Estimates, from a fitted model

Columns: ML-estimated bandgap [electron volts]; ML-estimated compression modulus [GPa]; ML-estimated Debye temperature [K]; ML-estimated room-temperature thermal conductivity [W/(m K)]; ML-estimated enthalpy of formation [eV/atom]
Rb2CdSe1.9Cr0.1O6: 3.99 42 266 1.19 -1.5
K3In3P4S16: 2.83 20 216 1.17 -0.76
CsPbI2.9Br0.1: 1.81 12 105 0.235 -1.1
Cs2AgBi0.15Sb0.85Br6: 2.14 23 139 0.364 -1.2
C0.89Ge0.11: 3.98 330 1423 284 0.29
CsVCuO4: 1.86 39 266 1.79 -2.0
cubic Ge0.103Sn0.927Se (Fm-3m): 0.41 46 204 1.17 -0.41
CaP2: 1.44 50 401 2.90 -0.9
Sr3Tb2O5Br2: 4.87 71 303 1.91 -3.3
BaPd(ClO3)4: 2.71 19 210 1.57 -0.55
As1.8Si0.2S3: 2.38 17 205 1.20 -0.24
Rb7Na2In2Cu2Cl19: 2.45 20 187 0.66 -1.8
Fe2Te2P5: 0.40 90 404 7.1 -0.33
RbSrF2: 2.78 34 232 22.7 -3.0
CdInSe2I: 2.10 27 151 0.73 -0.67
PAsSe: 1.76 17 190 3.42 -0.13